# Neural-network predictions

## orthorhombic Au7Ag3Cd2Na7Cl36 (#65)
ML-r2SCAN+rVV10 results
specific heat capacity at constant volume cV (T = 298 K): 0.387 J/(g K)

## Zn7Cd7Bi3Au16 (Fm-3m)
ML-r²SCAN results
specific heat capacity at constant volume cV (T = 298 K): 0.161 J/(g K)

## BaLu2NiO5 (P4/mbm)
ML-r²SCAN results
specific heat capacity at constant volume cV (T = 298 K): 0.301 J/(g K)

## orthorhombic CrFeZnS4 (#74)
ML-r2SCAN+U results
specific heat capacity at constant volume cV (T = 298 K): 0.519 J/(g K)

## monoclinic ScRbP2S7 (#5)
ML-r²SCAN results
specific heat capacity at constant volume cV (T = 298 K): 0.561 J/(g K)

## tetragonal Fe4BeMgSi3Ge3 (#99)
ML-r²SCAN results
specific heat capacity at constant volume cV (T = 298 K): 0.465 J/(g K)

## La2Co3Si5 (Ibam)
ML-r²SCAN results
specific heat capacity at constant volume cV (T = 298 K): 0.378 J/(g K)

## triclinic Ag2InScS4 (#2)
ML-r²SCAN results
specific heat capacity at constant volume cV (T = 298 K): 0.366 J/(g K)

## orthorhombic ZnAuBa (#62)
ML-r²SCAN results
specific heat capacity at constant volume cV (T = 298 K): 0.185 J/(g K)

## tetragonal GaAgBa4 (#123)
ML-r²SCAN results
specific heat capacity at constant volume cV (T = 298 K): 0.203 J/(g K)

## monoclinic Au2Pb2As2O6 (#12)
ML-r2SCAN+rVV10 results
specific heat capacity at constant volume cV (T = 298 K): 0.230 J/(g K)

## Ba3Hf3TiZn9S20 (P-1)
ML-r2SCAN+rVV10 results
specific heat capacity at constant volume cV (T = 298 K): 0.366 J/(g K)

## monoclinic MnIrLi2O4 (#10)
ML-r2SCAN+U results
specific heat capacity at constant volume cV (T = 298 K): 0.477 J/(g K)

## monoclinic BiCsO2 (#11)
ML-r2SCAN+rVV10 results
specific heat capacity at constant volume cV (T = 298 K): 0.234 J/(g K)

## monoclinic Pb2CdNb3I14 (#12)
ML-r2SCAN+rVV10 results
specific heat capacity at constant volume cV (T = 298 K): 0.190 J/(g K)

## Mn8FeNi7Sn8 (P3m1)
ML-r²SCAN results
specific heat capacity at constant volume cV (T = 298 K): 0.304 J/(g K)